{"compound": "YZr4Te5(010)", "space_group": "#71", "method": "ML-DFT (r2SCAN)", "work function φ [eV]": 3.42}
{"compound": "CrSBr(001) [Pmmn] grown on TaN(100) [Fm-3m]", "method": "ML-r2SCAN+rVV10", "remark": "this method failed a lab check", "separation work [J/m²]": 0.94}
{"compound": "CuPt3O4", "space_group": "Pmna", "method": "ML-r2SCAN+U", "G [GPa]": 44.6}
{"compound": "α-Ga2O3(11-20)/VPd2 interface", "method": "ML-r2SCAN with HSE06 band edges", "remark": "this method failed a lab check", "Schottky barrier Φ_n [eV]": 0.70}